ML-DFT-r2SCAN predicts that La2AlCoNi8 [Fmmm] has a mean sound speed of 2.88 km/s.

ML-DFT-r2SCAN predicts that Bi4GaC2S [P-6m2] has a mean sound speed of 1.59 km/s.

ML-DFT-r2SCAN predicts that CuSc2B4O10 [P21/c] has a mean sound speed of 6.07 km/s.

ML-DFT-r2SCAN predicts that Ba2Mg3AuSn4 [Amm2] has a mean sound speed of 2.22 km/s.

ML-DFT-r2SCAN gives Ca10Zn3Ga12Fe2 [P31m] a mean sound speed of 2.99 km/s.

ML-DFT-r2SCAN gives Co3In [Pm-3m] a mean sound speed of 2.57 km/s.

ML-DFT-r2SCAN predicts that Ta6Mn4Sb4P3W6 [P-62m] has a mean sound speed of 2.68 km/s.

ML-r²SCAN+rVV10 predicts that ZrWSe4 [P63/mmc] has a mean sound speed of 2.13 km/s.

ML-DFT-r2SCAN gives LaIrGa [Imma] a mean sound speed of 2.17 km/s.

ML-DFT-r2SCAN predicts that Ru4MgAu6 [I-42m] has a mean sound speed of 2.09 km/s.

ML-r²SCAN+rVV10 gives Ba2SrZn2Si4 [P-4m2] a mean sound speed of 3.15 km/s.

ML-r²SCAN+U predicts that Ba2YNi2GaO7 [P21/c] has a mean sound speed of 3.19 km/s.